Within ML-r2SCAN with HSE06 band edges, B at an interstitial site (B_i) in carborundum (SiC) (P6_3mc, hexagonal) (optimal growth conditions for forming the defect) (remark: further charges may be stable) is found to have a ΔHf (EF = E_VBM + Eg/2) of 6.0 eV.
Within an ML model of the study of a defect (r2SCAN, against HSE06's band edges), a Mg substitutional on Al (Mg_Al) in cubic aluminium nitride (F-43m, cubic) (remark: further charges may be stable) is found to have a ΔHf of the defect at EF = E_VBM + Eg/2 in its most favorable growth limit of 1.3 eV.
A Ba antisite on the Li site (Ba_Li) in CaBaLi2P2 (P-3m1, trigonal) (optimal growth conditions for forming the defect) was studied in ML-r2SCAN with HSE06 band edges (remark: further charges may be stable), where its ΔHf (EF = E_VBM + Eg/2) equals 1.5 eV.
C on Se's site in BiSe2 (C2/m) (in the growth that favours it most) was studied in ML-r2SCAN+rVV10 with HSE06 band edges (remark: further charges may be stable), where its ΔHf (EF = E_VBM + Eg/2) equals 4.3 eV.
Within an ML model of the study of a defect (r2SCAN+rVV10, against HSE06's band edges), a N substitutional on S (N_S) in ordered Mg0.25Zn0.75S (R3m, rhombohedral) (remark: further charges may be stable) is found to have a ΔHf of the defect at EF = E_VBM + Eg/2 in its most favorable growth limit of 1.5 eV.
Within an ML model of the study of a defect (r2SCAN+rVV10, against HSE06's band edges), an In substitutional on Sn (In_Sn) in ordered SnSe0.25S0.75 (P-1, triclinic) (remark: further charges may be stable) is found to have a ΔHf of the defect at EF = E_VBM + Eg/2 in its most favorable growth limit of 0.5 eV.
Within an ML model of the study of a defect (r2SCAN+rVV10, against HSE06's band edges), the C vacancy (V_C) in GeSi13C14 (Pmm2, orthorhombic) (remark: further charges may be stable) is found to have a ΔHf of the defect at EF = E_VBM + Eg/2 in its most favorable growth limit of 3.3 eV.
Within ML-r2SCAN+rVV10 with HSE06 band edges, O on As's site in Ga2SbAs (I-42d) (in the growth that favours it most) (remark: further charges may be stable) is found to have a ΔHf (EF = E_VBM + Eg/2) of 2.4 eV.
A N substitutional on O (N_O) in zinc antimonate (ZnSb2O6) (P4_2/mnm, tetragonal) (optimal growth conditions for forming the defect) was studied in ML-r2SCAN with HSE06 band edges (remark: further charges may be stable), where its ΔHf (EF = E_VBM + Eg/2) equals 3.3 eV.
A Si substitutional on P (Si_P) in MgP2N4 (R-3, rhombohedral) was studied in an ML model of the study of a defect (r2SCAN+rVV10, against HSE06's band edges, with one trapped carrier's self-interaction removed) (remark: further charges may be stable), where its ΔHf of the defect at EF = E_VBM + Eg/2 in its most favorable growth limit equals 0.3 eV.
Li on Ba's site in Ba2CoSiO5 (P-1) (in the growth that favours it most) was studied in ML-r2SCAN with HSE06 band edges (remark: further charges may be stable), where its ΔHf (EF = E_VBM + Eg/2) equals 0.4 eV.
Within an ML model of the study of a defect (r2SCAN, against HSE06's band edges, with one trapped carrier's self-interaction removed), C at an interstitial site (C_i) in FeBiS3 (R3c, rhombohedral) (remark: further charges may be stable) is found to have a ΔHf of the defect at EF = E_VBM + Eg/2 in its most favorable growth limit of 2.4 eV.